Estimates, from a fitted model

Columns: ML-estimated bandgap [electron volts]; ML-estimated melting point [kelvin]
NiC₁.₄Ca₀.₆N₂: 2.01 1212
CuAs₂O₆ (C2/m): 2.78 1221
Sr₃BAsO₃: 2.67 1819
Ag₄.₈Cs₃.₂SiSe₆: 2.03 1000
Sm₂Ba₃SnSe₈ (Pnma): 1.86 1501
SrFeSi₅N₈: 3.02 2017
K₃PS₃O₁₃: 7.12 791
ReSe₄F₆: 1.96 456
Nd₃SbO₇: 4.44 2266
RbLu₇Se₁₁ (Cmce): 1.75 1876
CuSb5.95Ta0.05S2O16: 2.31 870
RbLu₀.₉₆Er₀.₀₄S₂ (R3̄m): 3.96 1900
PrCdBrO2 (I4/mmm): 3.56 1596
Te₀.₇Hf₀.₃TiO₄: 3.22 1445
SbH12C4Br (P63mc): 4.32 342
Bi0.46Sb1.54Se2.83S0.17: 1.00 870
Sn₀.₄₇Ge₀.₅₃Se: 0.95 868
Na₃Ta₁₃O₃₄: 4.21 1886
CsGdMgTe₃: 2.47 1414
NaSnAs₀.₇P₀.₃: 0.73 900
Sb2CS2I6: 1.84 489
Ba₄S₉Ge₃I₂: 2.78 1297
Rb0.5Li0.5Ta3Bi4O12: 3.50 1466
Dy0.3In0.7Ag1.75Sb5.75Se11: 0.93 848
C₉.₉N₁.₁H₁₁ClS: 2.68 442
KAlSe2: 3.54 1118
CsTl2PS4: 2.72 859
Sr3N2: 0.99 1527
Hg₃O₂IBr: 2.21 775
KEuSiS₃.₆Se₀.₄: 1.76 1196
NaLaGeO₄: 5.23 1631
SnNF: 2.63 1406